ML-r2SCAN+rVV10 predicts that a film of body-centered cubic Ta(110) on orthorhombic Si2N2O(010) (remark: this method failed a lab check) has an interfacial work of separation of 3.1 J/m².
ML-r²SCAN gives Na5GdMo4O16 in I41/a a shear elastic modulus of 24 GPa.
ML-r²SCAN gives the (031) surface of ScFeCu in Imma a workfunction of 3.6 eV.
ML-r2SCAN+rVV10 predicts that bilayer Mg3Cu2O4I2 (remark: this method failed a lab check) has a work of adhesion of 0.28 J/m².
ML-r²SCAN predicts that Mg6Zn3NO4 in Pmmm has a K0 of 112 GPa.
ML-r2SCAN+rVV10 with HSE06 band edges gives a monoclinic Sb2AsS2(20-1)/hexagonal MgTe(11-20) stack a valence band offset of Sb2AsS2 with respect to MgTe of 1.2 eV.
ML-r²SCAN gives the Al2O3–PtTc interface (remark: a learned potential made the glass; this method failed a lab check) a metal gate effective work function of 4.8 eV.
ML-r2SCAN+rVV10 predicts that NbOBr2Cl in C2 has an electron band mass of 5 m₀.
ML-r²SCAN predicts that ordered Hf0.375Zr0.25Ti0.375O2 in P-1 (remark: without LO-TO splitting) has a maximum zone-center phonon frequency (no LO-TO splitting) of 808 cm⁻¹.
ML-HSE06 predicts that Cs2KGdBr6 in Fm-3m has an estimated bandgap energy of 5.5 eV.
ML-r²SCAN predicts that a CaGe/CdZnTe2(001) stack has a specific interface energy γi of -0.8 J/m².
ML-r²SCAN gives the Al2O3–Os3Sr interface (remark: a learned potential made the glass) an ideal work of separation with unrelaxed surfaces of 1.8 J/m².